Rough figures, taken from calculations and perturbed at random

approximate HSE06 run on wurtzite AlN, Ca at an Al site paired with Ca at an Al site finished: transition level above valence band (+1/0) = -0.17 eV
approximate r2SCAN run on TiN (space group Fm-3m), Sn hopping via vacancies, rock-salt, on Ti's site, paired with a vacancy of Ti finished: diffusion barrier (in all three dimensions) = 3.75 eV
approximate HSE06 run on θ-Al2O3, complex of a N_O substitution and substitutional nitrogen on the oxygen sublattice finished: +2/0 thermodynamic level below the CBM = 5.58 eV
approximate HSE06 run on polar orthorhombic HfO2 (space group Pca21), complex of silicon at a hafnium site and titanium replacing a hafnium atom (remark: the host may rearrange around Si_Hf–Ti_Hf(+2)) finished: ε(+2/+1) above the valence band maximum = 0.28 eV
approximate HSE06 run on HfZrO4 (space group Pc), La substituting for Hf next to one C atom in place of a host O atom, an ordered alloy (remark: the host may rearrange around C_O–La_Hf(+5); C_O–La_Hf(+5) may not be converged; the host may rearrange around C_O(+4)) finished: binding energy when E_F lies at mid-gap = 1.26 eV
approximate HSE06 run on cubic Y2O3, F on O's site next to N on O's site (remark: F_O–N_O(+5) may not be converged) finished: binding energy (positive if they attract) (Fermi level at the host's own trapped hole's level) = -1.15 eV
approximate HSE06 run on 4H-SiC (space group P63mc), substitutional F on the C site next to a single Si vacancy (remark: v_Si can rearrange into a lower defect) finished: binding energy of the pair in charge state 0 = 3.77 eV
approximate HSE06 run on C, Sb_C-V_C pair [-1], diamond-cubic (remark: r2SCAN's barrier changed by -0.91 eV from the smaller supercell to the larger, so it may not be converged in the cell's size) finished: migration energy (in all three dimensions) = 9.82 eV